- Pd3Co4 [P-1]: ML-r2SCAN plasma frequency 5.57 eV
- Pd2Ru6N [Fm-3m]: ML-r2SCAN plasma frequency 5.89 eV
- Fe2RuV [P4/mmm]: ML-r2SCAN plasma frequency 4.55 eV
- In3Ti [I4/mmm]: ML-r2SCAN plasma frequency 3.48 eV
- Nb6Cu4B4Pd [P4/mbm]: ML-r2SCAN plasma frequency 2.75 eV
- MnIr5Ag2 [I4/mmm]: ML-r2SCAN plasma frequency 3.98 eV
- Sn4TlRu [Cmcm]: ML-r2SCAN+rVV10 plasma frequency 3.61 eV
- AuCu2Pt [Cmmm]: ML-r2SCAN plasma frequency 6.78 eV
- Sc5Ge6 [Immm]: ML-r2SCAN plasma frequency 3.06 eV
- MoHf3C4 [R-3m]: ML-r2SCAN plasma frequency 2.82 eV
- Ni8CrMg2 [C2/m]: ML-r2SCAN plasma frequency 2.66 eV
- Ca12As6N [R-3]: ML-r2SCAN+rVV10 plasma frequency 1.19 eV
- Ac9BaON8H [I-4]: ML-r2SCAN+rVV10 plasma frequency 2.49 eV
- Mg4Fe5Sc [P4/mmm]: ML-r2SCAN plasma frequency 3.94 eV
- VIr2Te [I4/mmm]: ML-r2SCAN plasma frequency 3.76 eV
- Sr2CaSi8Pt [R-3]: ML-r2SCAN plasma frequency 2.54 eV